Q: What does ML-r²SCAN give for the a-SiO2–PbW interface (remark: a learned potential made the glass)?
A: The unrelaxed interfacial separation energy per unit area is 0.11 J m-2.

Task: estimate the ML-r²SCAN result for the a-SiO2–ZrZn interface (remark: a learned potential made the glass).
Answer: unrelaxed interfacial separation energy per unit area 1.41 J m-2